LaNiAs in No. 216 | ML-r2SCAN (remark: without LO-TO splitting) | top zone-centre optical mode 180 cm^-1
Ba2Zn(OH)6 in P21/c | ML-r2SCAN (remark: without LO-TO splitting) | top zone-centre optical mode 3775 cm^-1
Fr$_2$Zn$_2$(SO$_4$)$_3$ in No. 198 | ML-HSE06 (remark: without LO-TO splitting) | top zone-centre optical mode 1240 cm^-1
Li$_2$Fe$_4$OsO$_9$ in No. 2 | ML-r2SCAN+U (remark: without LO-TO splitting) | top zone-centre optical mode 703 cm^-1